Surrogate-model predictions for known or invented materials.

Task: estimate the ML-r2SCAN+rVV10 result for Ge<sub>3</sub>InN<sub>4</sub> in Aea2.
Answer: E<sub>form</sub> -0.1 eV atom⁻¹

Task: estimate the ML-r2SCAN with HSE06 band edges result for IrO<sub>2</sub> on top of β-Ga<sub>2</sub>O<sub>3</sub> (100) (remark: this method failed a lab check).
Answer: n-type Schottky barrier height 1.7 eV

Q: What does ML-r²SCAN give for ILa<sub>3</sub>Sn<sub>9</sub> in C2/m?
A: The estimated E<sub>g</sub> is 0.0 eV.

Q: What does ML-r2SCAN+rVV10 with HSE06 band edges give for the CuPd (110)/B<sub>2</sub>O<sub>3</sub> (01−11) interface?
A: The n-type Schottky barrier height is 3.5 eV.